{"compound": "Fd-3m La2Zr2O7(110) on I41/a BaMoO4(001)", "method": "ML-r²SCAN+rVV10 with HSE06 band edges", "valence offset (film less substrate) [eV]": 1.1}
{"compound": "Pt5GeAs", "space_group": "P4/mmm", "system": "(001) face", "method": "ML-RPBE", "adsorption energy of H by RPBE [eV]": -0.3}
{"compound": "BaLa2SnO6", "space_group": "R-3", "method": "ML-r²SCANh", "static permittivity": 23}
{"compound": "yttrium(10-10)–monolayer gallium telluride interface", "method": "ML-r²SCAN+rVV10 with HSE06 band edges", "remark": "this method failed a lab check", "electron barrier [eV]": 1.2}
{"compound": "amorphous hafnium strontium oxynitride (Hf0.54Sr0.46O1.198N0.228)", "method": "ML-r²SCAN+rVV10", "remark": "a learned potential made the glass", "Young's modulus [GPa]": 88}
{"compound": "a-Ga0.56Se0.23As0.21", "method": "ML-r²SCAN+D3", "remark": "a learned potential made the glass", "formation energy [eV/atom]": -0.4}
{"compound": "ScSiTe3", "space_group": "P21/c", "method": "ML-DFT-r2SCAN", "bulk modulus [GPa]": 23}
{"compound": "Co2BeSnO4", "space_group": "I-42m", "system": "(001) surface, from the bulk band edges", "method": "ML-DFT-HSE06", "ionization energy [eV]": 5.0}
{"compound": "YBeTeS", "space_group": "P21/c", "system": "missing beryllium atom (VBe)", "method": "ML-r²SCAN with HSE06 band edges", "remark": "further charges may be stable", "transition level above valence band (0/-1) [eV]": 0.3}
{"compound": "silver(111) on potassium magnesium fluoride (110)", "method": "ML-r²SCAN+rVV10 with HSE06 band edges", "electron barrier [eV]": 3.5}
{"compound": "La2Nd2PSn2", "space_group": "I4/mmm", "method": "ML-r²SCAN+rVV10", "bulk modulus [GPa]": 60}
{"compound": "C7H7CuINO2", "space_group": "P21/c", "system": "neutral missing oxygen atom (VO), O-rich", "method": "ML-DFT-r2SCAN", "defect formation energy [eV]": 3.1}
{"compound": "titanium(0001) on molybdenum disilicide (110)", "method": "ML-r²SCAN+rVV10", "remark": "this method failed a lab check", "work of separation [J/m²]": 4.7}
{"compound": "Zr6RuGe2", "space_group": "P-62m", "method": "ML-DFT-r2SCAN", "energy of formation [eV/atom]": -0.6}
{"compound": "LiTmSiO4", "space_group": "Pnma", "system": "Li and Tm on each other's sites, charge: 0", "method": "ML-DFT-r2SCAN", "energy to exchange two nearby atoms [eV]": 1.5}
{"compound": "Y3MgSn2", "space_group": "P21/c", "system": "(010) face", "method": "ML-RPBE", "adsorption energy of O by RPBE [eV]": -3.0}